Predictions of a model fitted to DFT for possibly hypothetical materials (not simulated directly).

crystal & symmetry & method & remark & result \\
\hline
Ru$_2$MgY$_2$ & #15 & ML-r²SCAN & - & plasma frequency 2.2 eV \\
amorphous SrO–Ta$_2$O$_5$–SiO$_2$ (78.9 mol% SrO, 11.1 mol% Ta$_2$O$_5$, 10 mol% SiO$_2$) & - & ML-r²SCAN & a learned potential made the glass & formation energy -3.1 eV/atom \\
PdLa$_2$SiO$_6$ & #2 & ML-r²SCAN0 & - & formation energy -3.0 eV per atom \\
YPd2Ti9 & I41/amd & ML-r²SCAN & - & formation energy -0.2 eV per atom \\